amorphous Al82B12Y6 oxide by ML-r2SCAN meta-GGA (remark: a learned potential made the glass) -> static dielectric constant 8.5
Ti3Cr3GeSiSb in P-6, (12-31) surface by ML-r2SCAN meta-GGA -> surface energy 1.70 J/m2
Hg0.6875Mg0.3125Se0.625Te0.375–InAs heterointerface, strained to GaSb (001) by ML-HSE06 with spin–orbit coupling (remark: this method failed a lab check) -> hole barrier from the first layer into the second -0.12 eV
Co2Ti3O8 in R-3m, No. 166, (0001) surface by ML-r2SCAN+U -> surface energy 0.66 J/m2
Ag2ZnSiSe2S2 in C2, No. 5, S vacancy by ML-r2SCAN with HSE06 band edges (remark: further charges may be stable) -> transition level above valence band (0/-1) 1.67 eV
CaYIrPd in F-43m, No. 216, (310) surface by ML-r2SCAN meta-GGA -> surface energy 1.20 J/m2
Cd2TeSe in I-42d, neutral Te vacancy, Te-rich by ML-r2SCAN+rVV10 -> formation energy 2.79 eV
V6NiZn in Pm-3, (100) surface by ML-RPBE -> adsorption energy of H by RPBE -0.79 eV
Pd5In3/Ge(001) Schottky contact by ML-r2SCAN with HSE06 band edges (remark: this method failed a lab check) -> electron barrier 0.62 eV
amorphous Ge50Se45Te5 by ML-r2SCAN with HSE06's shift (remark: a learned potential made the glass; this method failed a lab check) -> estimated Tauc gap 0.77 eV
Cu11Ir7Si2 in Cm, No. 8, (001) surface by ML-r2SCAN meta-GGA -> surface energy 1.68 J/m2
PdCu3/InAlP2(110) Schottky contact by ML-r2SCAN with HSE06 band edges (remark: this method failed a lab check) -> electron barrier 1.13 eV
Be4In3GaB4S16 in P-4 by ML-r2SCAN meta-GGA -> shear modulus 42.9 GPa
Ra4Sb4TeSe3 in I-42d, No. 122, (100) surface by ML-r2SCAN+rVV10 -> ionization potential 4.03 eV
Sr3Ta6MoO21 in Pnma, No. 62 by ML-r2SCANh -> electronic permittivity 4.35
amorphous Mo59Ta22Ti19 oxide by ML-r2SCAN meta-GGA (remark: a learned potential made the glass) -> static dielectric constant 16.6